At the ML-r²SCAN level, Ta2Mo2O11 [R-3m] shows an electronic dielectric constant of 4.17. According to ML-r²SCAN, a CoCuNd2O6(11-3) slab [No. 14] (from the bulk band edges) (remark: 4f levels left out) has an IP of 6.00 eV. According to ML-r2SCAN+rVV10, BiGaMg5S4Se3 [No. 14] has a modulus of rigidity of 32.0 GPa. At the ML-r²SCAN level, Gd5Ag2Au3O10 [Pnc2] shows a static dielectric constant of 13.2. At the ML-r2SCAN+rVV10 with HSE06 band edges level, cubic YMg (110) on cubic GeTe (100), fit 3 (remark: this method failed a lab check) shows a Schottky barrier to the conduction band of 0.27 eV. According to an ML model of the study of a defect (r2SCAN+rVV10, against HSE06's band edges), a V_S center in Ag2GeIn2S6 [No. 9] (remark: further charges may be stable) has a defect formation energy (DFE) with E_F at the center of the band gap, under defect-favoring growth conditions of 1.12 eV. According to ML-r²SCAN, Ba3Fe3Au2 [P-62m] has a modulus of rigidity of 13.9 GPa. According to ML-HSEsol, SrMg3Se4 [R3m] has a static dielectric constant of 7.3. At the ML-HSE06 with spin-orbit coupling where it matters, over all directions level, Cu3La2Sb4Sc [No. 122] shows an average electron effective mass of 0.37 m_e. According to ML-r²SCAN, the (100) surface of TiSn2O6 [Pbcn] has an IP of 7.72 eV. According to ML-r2SCAN+rVV10, rhombohedral AlF3 (01-12) deposited on cubic GaSb (110) (remark: this method failed a lab check) has an ideal work of separation of 0.40 J/m². At the ML-r²SCAN level, Hf12O23 [Cm] shows a hole mass of 3.6 m_e. At the ML-r²SCAN level, BiLi2SbSe4 [No. 166] shows a high-frequency dielectric constant ε_∞ (r2SCAN) of 11.8. At the ML-r²SCAN level, amorphous In0.43Ga0.32Zn0.25O1.375 (remark: a learned potential made the glass) shows a static dielectric constant of 14.1. At the ML-r2SCAN+rVV10 level, I4/mmm Y2BiO2(103) on Fd-3m Si(110) (remark: this method failed a lab check) shows an ideal work of separation of 1.53 J/m². According to ML-r2SCAN with hybrid band edges, a GaN channel with an amorphous Nd0.6Ge0.4O1.7 dielectric (remark: a learned potential made the glass; this method failed a lab check; 4f levels left out) has a conduction band lineup (Nd0.6Ge0.4O1.7 measured from GaN) of 1.52 eV. According to ML-r²SCAN, Cu2Ga4La2PdRh [No. 111] has an unscreened plasma frequency of 4.37 eV. At the ML-r2SCAN and r2SCAN+rVV10 level, Pb2S5 [No. 5] shows a static dielectric constant of 40.5. At the ML-HSE level, Bi2MgRb2 [No. 72] shows a predicted band gap E_g of 0.56 eV. According to ML-r2SCAN+rVV10, amorphous Al2O3-doped Li2O (23 mol% Al2O3) (remark: a learned potential made the glass) has a mass density of 2.46 g/cm^3. At the ML-r2SCAN with HSE06 band edges level, the Ti3Ga/F-terminated diamond (110) interface (remark: this method failed a lab check) shows a Schottky barrier to the conduction band of 0.96 eV. At the ML-r2SCAN+rVV10 level, C26H14Cl2Br2O4 [No. 2] shows a hole mass of 5.8 m_e. At the ML-HSE06 + spin-orbit coupling level, the Ge0.53125Si0.46875/ZnTe0.375S0.625 interface, coherently strained to (001)-oriented Ge (remark: this method failed a lab check) shows a conduction band lineup (ZnS0.625Te0.375 measured from Si0.46875Ge0.53125) of 0.36 eV. At the ML-r2SCAN+rVV10 level, HgK2Na2P2 [No. 166] shows an average electron effective mass of 0.32 m_e. According to ML-r²SCAN, Al3Hf3MnSi2 [No. 189] has a modulus of rigidity of 89 GPa. According to ML-r²SCAN, a Pd3Zr(211) slab [No. 221] has a NH3 adsorption energy using the regularized-restored SCAN (r²SCAN) functional of -1.24 eV. At the ML model of a dielectric-dependent hybrid + spin-orbit coupling level, the NaNbO3/Na0.5Ag0.5Nb0.25Sb0.75O3 interface, coherently strained to (001)-oriented AgTaO3 (remark: this method failed a lab check) shows a conduction band lineup (Na0.5Ag0.5Nb0.25Sb0.75O3 measured from NaNbO3) of -0.17 eV. At the ML-r²SCAN level, SrY2Zr [No. 148] shows an unscreened plasma frequency of 1.80 eV. At the ML-r²SCAN level, NbAuGa2 [P4/mmm] shows a modulus of rigidity of 58 GPa. According to ML-r²SCAN, the amorphous Al2O3–crystalline TiZrN2 interface (remark: a learned potential made the glass) has an unrelaxed work of separation of 1.57 J/m². According to ML-r2SCAN+rVV10, a P4SiSnZn2(110) slab [No. 82] has a surface energy σ of 1.07 J/m². According to ML-HSE06 + spin-orbit coupling, In0.4375Ga0.5625As/GaAs0.375P0.625 on GaAs(110) (remark: this method failed a lab check) has a conduction band lineup (GaAs0.375P0.625 measured from In0.4375Ga0.5625As) of 0.46 eV.